crystal; method; remark; result
TlErS2(0001)/YOF(01-12); ML-r2SCAN+rVV10 with HSE06 band edges; 4f levels left out; hole barrier from TlErS2 into YOF 3.7 eV
P-3m1 ZrS2(0001) on Fm-3m NaBr(100); ML-r2SCAN+rVV10 with HSE06 band edges; -; hole barrier from ZrS2 into NaBr 0.0 eV
Sr2GeSe4(100)/InP(110); ML-r2SCAN+rVV10 with HSE06 band edges; -; hole barrier from Sr2GeSe4 into InP -0.9 eV
OsSi(110)/Xe(100); ML-r2SCAN+rVV10 with HSE06 band edges; -; hole barrier from OsSi into Xe 2.9 eV
CaCd2As2(0001)/cubic C(110), lattice match 3; ML-r2SCAN+rVV10 with HSE06 band edges; -; hole barrier from CaCd2As2 into C 1.0 eV
CdCN2(01-12)/Sr2Nb2O7(010); ML-r2SCAN+rVV10 with HSE06 band edges; -; hole barrier from CdCN2 into Sr2Nb2O7 2.2 eV
SiS2(110)/RuSe2(100); ML-r2SCAN+rVV10 with HSE06 band edges; -; hole barrier from SiS2 into RuSe2 -1.4 eV
Fm-3m CdF2(111) on I4/mmm Cs2HgO2(001); ML-r2SCAN+rVV10 with HSE06 band edges; -; hole barrier from CdF2 into Cs2HgO2 -4.6 eV